Learned estimates of DFT results for materials that may not exist:

1. TiO(SO$_{4}$) (space group C2/c, No. 15): ML-r²SCAN shifted to the HSE06 gap 589 nm birefringence 0.30
2. Y3AuGeS7 (space group C222): ML-r²SCAN shifted to the HSE06 gap 589 nm birefringence 0.089
3. ZnHg$_{2}$S$_{3}$ (space group Fdd2, No. 43): ML-r²SCAN shifted to the HSE06 gap 589 nm birefringence 0.052
4. MgMn$_{5}$Si(PO$_{4}$)$_{6}$ (space group P1, No. 1): ML-r²SCAN+U shifted to the HSE06 gap 589 nm birefringence 0.233
5. Ba$_{3}$Ti$_{3}$B$_{6}$Mo$_{2}$O$_{24}$ (space group P2$_{1}$/m, No. 11): ML-r²SCAN shifted to the HSE06 gap 589 nm birefringence 0.069
6. Ag8GaRh7S16 (space group C2/m): ML-r²SCAN+rVV10 shifted to the HSE06 gap 589 nm birefringence 0.252
7. orthorhombic CaBi$_{4}$Ti$_{4}$O$_{15}$: ML-r²SCAN shifted to the HSE06 gap + SOC 589 nm birefringence 0.059
8. Sr$_{3}$Ca$_{5}$Mn$_{7}$TiO$_{24}$ (space group Cm, No. 8): ML-r²SCAN+U shifted to the HSE06 gap 589 nm birefringence 0.054